According to ML-r2SCAN with spin–orbit coupling, TaLi2CsSe4 in Ama2, no. 40 has a linear spin-splitting coefficient of the conduction band of 0.1720 eV Å.

According to ML-DFT-r2SCAN, Li2GeSiS4 in Pmn2_1, no. 31 has a highest e31,f under substrate clamping of 0.47 C m⁻².